ML estimates for materials that may not exist (not calculations)

According to ML-HSE06 + SOC, Si0.375Ge0.625/In0.0625Al0.4375Ga0.5As on Si0.75Ge0.25(001) (remark: this method failed a lab check) has an electron barrier from the first layer into the second of 0.2 eV.

According to ML-r²SCAN, the (0001) facet of Ag₃LiF₈ [#166] has a work function of 7.1 eV.

At the ML-RPBE level, the (101) facet of LaB [#62] shows an adsorption energy of CO by RPBE of -2.0 eV.

At the ML-HSE06 level, GaAl₄P₅ [#36] shows a predicted band gap of 2.5 eV.

At the ML-r²SCAN level, amorphous Si63Sr37 oxynitride with 38% N (remark: a learned potential made the glass) shows a predicted gap with tail states of 3.2 eV.

According to ML-HSE06, antisite Nb on the W sublattice in CsNbW₂Se₆ [#189] (remark: further charges may be stable) has a transition level above valence band (+1/0) of 0.1 eV.

At the ML-r2SCAN+rVV10 level, C₈H₄Cl₂O₂ [#15] shows a predicted band gap of 3.1 eV.

According to ML-r²SCAN, a neutral Cu vacancy defect in MgCu₂Ge₂ [#139] (Cu-rich) has a formation energy of 0.4 eV.

At the ML-r²SCAN level, YZrAg2 [P4/mmm] shows a predicted band gap of 0.0 eV.

According to ML-r²SCAN, a-SiO₂/(Sm,Lu)Ox/a-HfO₂ (Sm:Lu = 75:25 in the interlayer) (remark: a learned potential made the glass; this method failed a lab check; the HfO2 is largely crystalline) has a threshold shift of -0.43 V.

According to ML-r²SCAN, MnIr₂O₆ [#162] has a bulk modulus of 158 GPa.

According to ML-r²SCAN, the strontium monogermanide/cadmium telluride (001) interface has an interface energy of -1.0 J/m².

At the ML-r2SCAN+rVV10 level, monolayer phosphorene on Mo(111) shows a unrelaxed work of separation of 5.6 J/m².

According to ML-HSE06, the (0001) facet of CdSiF₆ [#148] (from the bulk band edges) has an ionization potential of 11.5 eV.

According to ML-PBEsol, the (0001) surface of Y4Hf13Ta3S12N5 [R-3m] has a surface energy of 1.2 J/m2.

According to ML-HSE06 + SOC, Zn0.125Cd0.875S/Hg0.6875Mg0.3125S on MgSe0.875Te0.125(001) (remark: this method failed a lab check) has a hole barrier from the first layer into the second of -0.2 eV.